Machine-learning estimates, not calculations

2H-AlN, O on N's site next to Y on Al's site | ML-HSE06 (remark: shallow levels aren't counted) | +1/0 ionization level above the VBM 4.93 eV
α-quartz SiO2, substitutional Ga on the Si site adjacent to the Br-on-O substitution | ML-estimated HSE06 | binding energy (positive if they attract) (Fermi level at mid-gap) 2.04 eV
rhombohedral LaAlO3 (R-3c), Sr on the La sublattice paired with a single Si atom replacing O at nearest-neighbour distance | estimated HSE06 (remark: shallow levels aren't counted) | transition level above valence band (-2/-3) 3.88 eV
corundum (Al2O3), Se_O-Y_Al complex | ML-predicted HSE06 (remark: shallow levels aren't counted) | ε(+2/+1) − E_V 1.59 eV